# Properties predicted by machine learning

compound	theory	remark	electron barrier [eV]
Fm-3m Pd(100) on Fm-3m LiF(100)	ML-r2SCAN+rVV10 with HSE06 band edges	this method failed a lab check	5.58
Ir2P(100)/rhombohedral Al2O3(0001)	ML-r2SCAN+rVV10 with HSE06 band edges	this method failed a lab check	4.43
HfSi(110)/ZrSe3(001)	ML-r2SCAN+rVV10 with HSE06 band edges	this method failed a lab check	0.16
PdCoO2(0001)/c-BN(111)B, fit 2	ML-r2SCAN+rVV10 with HSE06 band edges	this method failed a lab check	3.85
HfRu(111)/PbSe(100)	ML-r2SCAN+rVV10 with HSE06 band edges	this method failed a lab check	-0.14
Sn(100)/LaAsTe(001)	ML-r2SCAN+rVV10 with HSE06 band edges	this method failed a lab check	0.07
Rh(111)/AlPO4(0001)	ML-r2SCAN+rVV10 with HSE06 band edges	this method failed a lab check	3.50
I41/amd Sn(110) on Pnma Ca2Si(001)	ML-r2SCAN+rVV10 with HSE06 band edges	this method failed a lab check	0.49
Cmcm TaB(010) on P212121 BeO2H2(001)	ML-r2SCAN+rVV10 with HSE06 band edges	this method failed a lab check	2.11
P4/mmm CoPt(001) on R-3m SrNiF6(11-20)	ML-r2SCAN+rVV10 with HSE06 band edges	this method failed a lab check	0.51
Bi4Se3(0001)/Ga2AsP(001) [zincblende (100)]	ML-r2SCAN+rVV10 with HSE06 band edges	this method failed a lab check	1.56
Pbcn W2C(010) on Pm-3m KZnF3(100)	ML-r2SCAN+rVV10 with HSE06 band edges	this method failed a lab check	2.02